Task: estimate the ML-r2SCAN with HSE06 band edges result for a missing O atom (V(O)) in CaGeO3 (R3c, No. 161) (in the growth that favours it most) (remark: further charges may be stable).
Answer: formation energy for EF in the middle of the band gap -0.05 eV

Task: estimate the ML-r2SCAN+rVV10 with HSE06 band edges result for a Li dopant on a Hg site (Li(Hg)) in HgCd7Te8 (F-43m, No. 216) (in the growth that favours it most) (remark: further charges may be stable).
Answer: formation energy for EF in the middle of the band gap 0.18 eV

Task: estimate the ML-r2SCAN+rVV10 with HSE06 band edges result for a missing O atom (V(O)) in GeO2 (Fdd2, No. 43) (in the growth that favours it most) (remark: further charges may be stable).
Answer: formation energy for EF in the middle of the band gap 0.62 eV

Q: What does ML-r2SCAN with HSE06 band edges give for a F dopant on a S site (F(S)) in NdPS (Pnma, No. 62) (in the growth that favours it most) (remark: further charges may be stable)?
A: The formation energy for EF in the middle of the band gap is 0.46 eV.

Task: estimate the ML model of the study of a defect (r2SCAN, against HSE06's band edges, with one trapped carrier's self-interaction removed) result for As on S's site in CdZnS2 (P-4m2) (remark: further charges may be stable).
Answer: mid-gap defect formation energy in the most favourable chemical-potential limit 1.11 eV

Q: What does ML-r2SCAN with HSE06 band edges give for a missing C atom (V(C)) in Ac2ScBiC4N2 (P-1, No. 2) (in the growth that favours it most) (remark: further charges may be stable)?
A: The formation energy for EF in the middle of the band gap is 1.37 eV.

Q: What does an ML model of the study of a defect (r2SCAN, against HSE06's band edges) give for a S dopant on an As site (S(As)) in GeSi7As6 (P-1, No. 2) (remark: further charges may be stable)?
A: The mid-gap defect formation energy in the most favourable chemical-potential limit is 0.92 eV.

Q: What does ML-r2SCAN with HSE06 band edges give for interstitial H in Hf2(CN2)N2 (P-3m1) (in the growth that favours it most) (remark: further charges may be stable)?
A: The formation energy for EF in the middle of the band gap is 1.37 eV.

Q: What does ML-r2SCAN+rVV10 with HSE06 band edges give for interstitial F in RaYF5 (C2/c) (in the growth that favours it most) (remark: further charges may be stable)?
A: The formation energy for EF in the middle of the band gap is -0.97 eV.

Q: What does ML-r2SCAN with HSE06 band edges give for an As-on-Ge antisite defect (As(Ge)) in chalcopyrite BeGeAs2 (in the growth that favours it most) (remark: further charges may be stable)?
A: The formation energy for EF in the middle of the band gap is 0.83 eV.

Task: estimate the ML model of the study of a defect (r2SCAN+rVV10, against HSE06's band edges) result for interstitial S (S(i)) in CuSc5S8 (F-43m, No. 216) (remark: further charges may be stable).
Answer: mid-gap defect formation energy in the most favourable chemical-potential limit 1.29 eV

Q: What does ML-r2SCAN with HSE06 band edges give for Mg on Li's site in K3Li3TaSbO8 (I-43m) (in the growth that favours it most) (remark: further charges may be stable)?
A: The formation energy for EF in the middle of the band gap is 0.17 eV.

Q: What does ML-r2SCAN with HSE06 band edges give for an Ag-on-Sc antisite defect (Ag(Sc)) in Ag2ScAlS4 (I-4, No. 82) (in the growth that favours it most) (remark: further charges may be stable)?
A: The formation energy for EF in the middle of the band gap is 0.58 eV.

Q: What does ML-r2SCAN with HSE06 band edges give for a Ni dopant on a Cu site (Ni(Cu)) in roterbärite (BiCuPdSe3) (in the growth that favours it most) (remark: further charges may be stable)?
A: The formation energy for EF in the middle of the band gap is 0.34 eV.

Task: estimate the ML model of the study of a defect (r2SCAN, against HSE06's band edges) result for a La dopant on a Ti site (La(Ti)) in RaTi5O11 (P-1, No. 2) (remark: further charges may be stable).
Answer: mid-gap defect formation energy in the most favourable chemical-potential limit 2.43 eV

Task: estimate the ML-r2SCAN+rVV10 with HSE06 band edges result for a vanadium dopant on a Zn site in Cu2ZnGeTe3S (Cm, No. 8) (in the growth that favours it most) (remark: further charges may be stable).
Answer: formation energy for EF in the middle of the band gap 1.27 eV